{"compound": "NbTaLi2O4", "space_group": "#187", "method": "ML-r2SCAN meta-GGA", "mean linear thermal expansion at 300 K [ppm/K]": 11.0}
{"compound": "AgS2IO8", "space_group": "#12", "method": "ML-r2SCAN meta-GGA", "mean linear thermal expansion at 300 K [ppm/K]": 22.2}
{"compound": "Au2BiCrO6", "space_group": "#38", "method": "ML-r²SCAN+U", "mean linear thermal expansion at 300 K [ppm/K]": 6.1}
{"compound": "Sc2CdS4 thiospinel", "method": "ML-r²SCAN, quasi-harmonic to first order", "mean linear thermal expansion at 300 K by r2SCAN [10⁻⁶/K]": 7.4}
{"compound": "Ba3Au4Al2", "space_group": "C2/m", "method": "ML-r²SCAN, quasi-harmonic to first order", "mean linear thermal expansion at 300 K by r2SCAN [10⁻⁶/K]": 16.0}
{"compound": "Sr2CdTeH4C5O9", "space_group": "#12", "method": "ML-r²SCAN, quasi-harmonic to first order", "mean linear thermal expansion at 300 K by r2SCAN [10⁻⁶/K]": 14.2}
{"compound": "AuScSb", "space_group": "#194", "method": "ML-r²SCAN+rVV10", "mean linear thermal expansion at 300 K [ppm/K]": 14.3}
{"compound": "OsRuLaGe2", "space_group": "#119", "method": "ML-r²SCAN, quasi-harmonic to first order", "mean linear thermal expansion at 300 K by r2SCAN [10⁻⁶/K]": 7.7}
{"compound": "TlCsSiS3", "space_group": "#2", "method": "ML-r²SCAN, quasi-harmonic to first order", "mean linear thermal expansion at 300 K by r2SCAN [10⁻⁶/K]": 28.4}
{"compound": "Ti4GeV7", "space_group": "I212121", "method": "ML-r2SCAN meta-GGA", "mean linear thermal expansion at 300 K [ppm/K]": 7.9}
{"compound": "MoAgSr2O6", "space_group": "#14", "method": "ML-r²SCAN, quasi-harmonic to first order", "mean linear thermal expansion at 300 K by r2SCAN [10⁻⁶/K]": 11.1}
{"compound": "MnEr4SiTe2O8", "space_group": "#1", "method": "ML-r²SCAN, quasi-harmonic to first order", "mean linear thermal expansion at 300 K by r2SCAN [10⁻⁶/K]": 9.2}
{"compound": "Pd8Ag16HfSc7", "space_group": "#225", "method": "ML-r²SCAN, quasi-harmonic to first order", "mean linear thermal expansion at 300 K by r2SCAN [10⁻⁶/K]": 15.2}
{"compound": "ZnTi8MgB4N6", "space_group": "#99", "method": "ML-r2SCAN meta-GGA", "mean linear thermal expansion at 300 K [ppm/K]": 7.6}
{"compound": "Ca9Mg4CdHg2Te16", "space_group": "I-42m", "method": "ML-r²SCAN+rVV10, quasi-harmonic to first order", "mean linear thermal expansion at 300 K by r2SCAN [10⁻⁶/K]": 7.9}
{"compound": "KSr2TaO5", "space_group": "Immm", "method": "ML-r²SCAN, quasi-harmonic to first order", "mean linear thermal expansion at 300 K by r2SCAN [10⁻⁶/K]": 12.6}
{"compound": "RhBaAsO6", "space_group": "#149", "method": "ML-r²SCAN, quasi-harmonic to first order", "mean linear thermal expansion at 300 K by r2SCAN [10⁻⁶/K]": 6.0}
{"compound": "BiIn2Ca", "space_group": "#164", "method": "ML-r²SCAN+rVV10", "mean linear thermal expansion at 300 K [ppm/K]": 17.1}
{"compound": "Ta2Pd7", "space_group": "R-3m", "method": "ML-r²SCAN, quasi-harmonic to first order", "mean linear thermal expansion at 300 K by r2SCAN [10⁻⁶/K]": 10.2}
{"compound": "Nb12SbAs3S12", "space_group": "#176", "method": "ML-r²SCAN, quasi-harmonic to first order", "mean linear thermal expansion at 300 K by r2SCAN [10⁻⁶/K]": 8.5}
{"compound": "Ti2Sr3C6", "space_group": "#139", "method": "ML-r2SCAN meta-GGA", "mean linear thermal expansion at 300 K [ppm/K]": 9.1}
{"compound": "Li2SiGeTePbO10", "space_group": "Pnn2", "method": "ML-r2SCAN meta-GGA", "mean linear thermal expansion at 300 K [ppm/K]": 9.0}
{"compound": "Bi2P2PdRh", "space_group": "#186", "method": "ML-r²SCAN, quasi-harmonic to first order", "mean linear thermal expansion at 300 K by r2SCAN [10⁻⁶/K]": 11.2}
{"compound": "Pr2O3", "space_group": "#206", "method": "ML-r2SCAN meta-GGA", "mean linear thermal expansion at 300 K [ppm/K]": 7.0}
{"compound": "C30H48O2", "space_group": "#2", "method": "ML-r2SCAN meta-GGA", "mean linear thermal expansion at 300 K [ppm/K]": 26.5}
{"compound": "Be4Mg6Te5Se5", "space_group": "#108", "method": "ML-r2SCAN meta-GGA", "mean linear thermal expansion at 300 K [ppm/K]": 6.9}
{"compound": "MgHgO2", "space_group": "R-3m", "method": "ML-r²SCAN, quasi-harmonic to first order", "mean linear thermal expansion at 300 K by r2SCAN [10⁻⁶/K]": 10.7}
{"compound": "AlInCu2Te4", "space_group": "#82", "method": "ML-r2SCAN meta-GGA", "mean linear thermal expansion at 300 K [ppm/K]": 8.9}
{"compound": "SrCa2Pt2", "space_group": "P4/mbm", "method": "ML-r²SCAN, quasi-harmonic to first order", "mean linear thermal expansion at 300 K by r2SCAN [10⁻⁶/K]": 14.5}
{"compound": "Bi3Zr5", "space_group": "#193", "method": "ML-r2SCAN meta-GGA", "mean linear thermal expansion at 300 K [ppm/K]": 10.5}
{"compound": "Be13SiC5N3", "space_group": "#164", "method": "ML-r²SCAN, quasi-harmonic to first order", "mean linear thermal expansion at 300 K by r2SCAN [10⁻⁶/K]": 7.9}
{"compound": "AuScTe2", "space_group": "P3m1", "method": "ML-r²SCAN+rVV10, quasi-harmonic to first order", "mean linear thermal expansion at 300 K by r2SCAN [10⁻⁶/K]": 10.5}